Approximate values: calculated results with some random noise added.

The change in n-type Schottky barrier height obtained with approximate r2SCAN (VASP, relaxed) for the sulfur impurity occupying germanium site 4 in plane 4, surrounded by 3 Ge and 1 Si, at an amorphous Ti0.50(Si,Ge)0.50 contact on Si0.5Ge0.5 (sample 2) is about -0.4 eV.
Evaluating the change in n-type Schottky barrier height for substitutional As on Si site 4 (5 Ti, 1 Ge and 2 Si neighbors) in the amorphous Ti0.62(Si,Ge)0.38 contact layer on Si0.5Ge0.5 (sample 2) with approximate HSE06 with spin–orbit coupling gives about -0.15 eV.
Estimated change in n-type Schottky barrier height for the P-on-Si defect in atomic layer 5 (site 4, next to 4 Si atoms) of the Si/amorphous Ti0.50Si0.50 junction, sample 14 (approximate r2SCAN (VASP, unrelaxed, k points: 4)): about -0.7 eV.
In this work, the change in n-type Schottky barrier height for In substituting for Si on the film side of the interface between Si and amorphous Ti0.50Si0.50 (sample 3, site 1, coordinated by 4 Ti and 3 Si) at the approximate r2SCAN (VASP, relaxed, k points: 4, spin orbit: False) level is 0.05 eV.
Note that the approximate r2SCAN (Ansatz, on VASP's structure) change in n-type Schottky barrier height for substitutional Ga on Si site 6 (7 Ti neighbors) in the amorphous Ti0.50Si0.50 contact film on Si (sample 15) is -0.07 eV.
The approximate r2SCAN (VASP, unrelaxed) change in n-type Schottky barrier height for Sb for Ge in the film (site 1, with 1 Ti and 4 Ge as neighbours) at a contact of amorphous Ti0.33(Si,Ge)0.67 on Si0.5Ge0.5, sample 2 is -0.12 eV.
The change in n-type Schottky barrier height for the Ga-on-Si defect in atomic layer 2 (site 3, next to 4 Si atoms) of the Si/amorphous Ti0.50Si0.50 junction, sample 22, according to approximate r2SCAN (VASP, relaxed, k points: 4), is 0.49 eV.
The approximate r2SCAN (VASP, relaxed, cutoff ev: 450, datasets: semicore) value of the change in n-type Schottky barrier height for S in a void of the film (site 2, with 1 Ti and 4 Si as neighbours) at a contact of amorphous Ti0.50Si0.50 on Si, sample 1 is about 0.2 eV.
We report the approximate r2SCAN (VASP, relaxed) change in n-type Schottky barrier height for the Sb-on-Ge defect in atomic layer 4 (site 1, next to 4 Ge atoms) of the Ge/amorphous Ti0.50Ge0.50 junction, sample 1 as about -0.67 eV.
For the Ga-on-Si defect in atomic layer 2 (site 3, next to 4 Si atoms) of the Si/amorphous Ti0.50Si0.50 junction, sample 22, approximate r2SCAN (VASP, relaxed, k points: 4) gives the change in n-type Schottky barrier height as about 0.38 eV.
For the change in n-type Schottky barrier height for C substituting for Si in atomic plane 4 of the interface between amorphous Ti0.62(Si,Ge)0.38 and Si0.5Ge0.5 (site 2, coordinated by 2 Ge and 2 Si, sample 1), the approximate r2SCAN (VASP, relaxed) value is 0.1 eV.
For B for Si in the film (site 4, with 3 Ti, 1 Ge and 2 Si as neighbours) at a contact of amorphous Ti0.50(Si,Ge)0.50 on Si0.5Ge0.5, wide sample 9, we find the approximate r2SCAN (VASP, relaxed, k points: 3) change in n-type Schottky barrier height to be about 0.20 eV.
Checked the approximate r2SCAN (VASP, relaxed) change in n-type Schottky barrier height for Se for Si in plane 1 (site 1, with 4 Si as neighbours) at a contact of amorphous Ti0.33Si0.67 on Si, sample 4 and got about -0.3 eV.
The approximate r2SCAN (VASP, relaxed, spin orbit: False) number for the change in n-type Schottky barrier height of substitutional In on Si site 4 (1 Ti and 4 Si neighbors) in layer 3 of the a-Ti0.50Si0.50/Si interface (sample 9) is 0.32 eV.
Next is Ga for Si in plane 5 (site 2, with 4 Si as neighbours) at a contact of amorphous Ti0.50Si0.50 on Si, sample 1, where approximate r2SCAN (VASP, relaxed) puts the change in n-type Schottky barrier height at about 0.86 eV.
The approximate r2SCAN (VASP, relaxed, k points: 4) functional places the change in n-type Schottky barrier height for Se substituting for Si on the film side of the interface between Si and amorphous Ti0.50Si0.50 (sample 8, site 13, coordinated by 6 Ti and 1 Si) at about 0.04 eV.
Evaluating the change in n-type Schottky barrier height for P substituting for Ge in the amorphous layer at the Ti0.50(Si,Ge)0.50/Si0.5Ge0.5 interface (site 6, coordinated by 7 Ti, 1 Ge and 1 Si, sample 4) with approximate HSE06 with spin–orbit coupling gives 0.06 eV.
Modelling Sn for Si in plane 3 (site 3, with 1 Ni, 1 Ge and 3 Si as neighbours) at a contact of amorphous Ni0.50(Si,Ge)0.50 on Si0.5Ge0.5, sample 3 with approximate r2SCAN (VASP, relaxed, spin orbit: False), one finds that the change in n-type Schottky barrier height is -0.17 eV.
